Crystal	Space group	System	Theory	Remark	Result
cubic Lu3YO6	#206	Lu vacancy diffusion, ion charge: 3, path: the easiest	ML-HSE06 on a learned potential's paths	-	migration barrier 2.4 eV
a-Nb0.67La0.21Ta0.12Ox	-	-	ML-r²SCAN	a learned potential made the glass	static dielectric constant 22
rhombohedral Cd	#166	dilute-limit Mn incorporation	ML-r2SCAN+rVV10	-	heat of solution from its element 0.6 eV
In3FeO6	Cmc21	at 300 K	ML-r²SCAN	-	isotopically pure lattice thermal conductivity 5 W/(m K)
monoclinic Sr4Ca2Cd3Pt6	#6	-	ML-r²SCAN	-	shear modulus 27 GPa
cubic GaSb(110)/rhombohedral Al2O3(01-12) stack	-	-	ML-r2SCAN+rVV10 with HSE06 band edges	-	valence offset (film less substrate) 4.2 eV
BiTeI	Pmmn	-	ML-r²SCAN	-	electronic permittivity by r2SCAN 13
orthorhombic Ag2SnTe2S	#36	Sn on the Ag site	ML-r2SCAN+rVV10 with HSE06 band edges	further charges may be stable	transition level above valence band (+1/0) 0.6 eV
orthorhombic Mn3Ni2RhP3	#38	-	ML-r²SCAN	-	shear modulus 75 GPa
tetragonal NaZnSi	#129	-	ML-r²SCAN	-	predicted band gap 0.0 eV
orthorhombic Zr2WO4(PO4)2	-	(310) facet, from the bulk band edges	ML-HSE06	-	ionization energy 9.3 eV
monolayer InSe on CoSi2(111)	-	-	ML-r2SCAN+rVV10	-	unrelaxed work of separation 0.3 J/m²
orthorhombic Sr2LaAlS5	#36	(010) facet, from the bulk band edges	ML-HSE06	-	ionization energy 6.9 eV
NaCl-type KI(110)/zircon-type CaCrO4(100) stack, coincidence cell 2	-	-	ML-r2SCAN+rVV10 with HSE06 band edges	-	valence offset (film less substrate) 2.0 eV
tetragonal B2Ga	#140	(111) facet	ML-r²SCAN	-	surface energy 0.9 J/m²
Ti3AlC2–3C-SiC(001) interface	-	-	ML-r2SCAN with HSE06 band edges	this method failed a lab check	electron barrier 0.2 eV